# Neural-network predictions for known or invented materials

Formula & Method & Remark & ΔE$_v$ (first layer relative to the second layer) [eV] \\
\hline
AlP–Al$_{0.8125}$Ga$_{0.1875}$As$_{0.25}$P$_{0.75}$ heterointerface, coherently strained to (001)-oriented GaAs & ML-HSE06 + SOC & this method failed a lab check & -0.22 \\
In$_{0.8125}$Ga$_{0.1875}$As$_{0.4375}$P$_{0.5625}$–Hg$_{0.25}$Zn$_{0.75}$S$_{0.0625}$Se$_{0.9375}$ heterointerface, coherently strained to (110)-oriented InP & ML-HSE06 + SOC & this method failed a lab check & 0.41 \\
In0.5Al0.5As/In0.8125Al0.1875As0.3125Sb0.6875 on GaSb(001) & ML-HSE06 + SOC & this method failed a lab check & -0.65 \\
In$_{0.6875}$Al$_{0.3125}$As$_{0.5}$P$_{0.5}$–GaAs$_{0.75}$P$_{0.25}$ heterointerface, coherently strained to (001)-oriented InP & ML-HSE06 + SOC & this method failed a lab check & -0.48 \\
AlAs0.625Sb0.375/In0.125Al0.625Ga0.25P on GaAs(110) & ML-HSE06 + SOC & this method failed a lab check & 0.91 \\
In0.6875Ga0.3125As/In0.4375Ga0.5625As0.75Sb0.25 on InP(001) & ML-HSE06 + SOC & this method failed a lab check & -0.25 \\
In$_{0.9375}$Ga$_{0.0625}$As$_{0.5}$P$_{0.5}$–Al$_{0.375}$Ga$_{0.625}$As$_{0.5625}$Sb$_{0.4375}$ heterointerface, coherently strained to (001)-oriented GaAs & ML-HSE06 + SOC & this method failed a lab check & -0.39 \\
In0.4375Ga0.5625P/In0.6875Al0.3125P on GaP0.5Sb0.5(001) & ML-HSE06 + SOC & this method failed a lab check & 0.24 \\
Al0.3125Ga0.6875N/In0.3125Al0.6875N on GaN(0001) & ML-HSE06 + SOC & this method failed a lab check & -0.21 \\
In0.5Al0.5As0.375P0.625/Zn0.125Cd0.4375Mg0.4375S on GaAs(001) & ML-HSE06 + SOC & this method failed a lab check & 1.46 \\
GaAs–Al$_{0.25}$Ga$_{0.75}$P heterointerface, coherently strained to (001)-oriented GaAs & ML-HSE06 + SOC & this method failed a lab check & 0.44 \\
InAs$_{0.3125}$P$_{0.6875}$–InAs$_{0.1875}$P$_{0.8125}$ heterointerface, coherently strained to (110)-oriented AlAs$_{0.8125}$P$_{0.1875}$ & ML-HSE06 + SOC & this method failed a lab check & 0.09 \\
In0.6875Al0.1875Ga0.125P/ZnS0.75Te0.25 on In0.8125Al0.1875P(001) & ML-HSE06 + SOC & this method failed a lab check & -0.02 \\
Cd$_{0.875}$Mg$_{0.125}$Se–In$_{0.125}$Al$_{0.875}$As$_{0.0625}$Sb$_{0.9375}$ heterointerface, coherently strained to (001)-oriented InAs & ML-HSE06 + SOC & this method failed a lab check & -1.33 \\
AlAs$_{0.6875}$P$_{0.3125}$–HgSe heterointerface, coherently strained to (110)-oriented Ge & ML-HSE06 + SOC & this method failed a lab check & -0.67 \\
AlAs$_{0.875}$Sb$_{0.125}$–Al$_{0.75}$Ga$_{0.25}$As heterointerface, coherently strained to (001)-oriented Si & ML-HSE06 + SOC & this method failed a lab check & 0.16 \\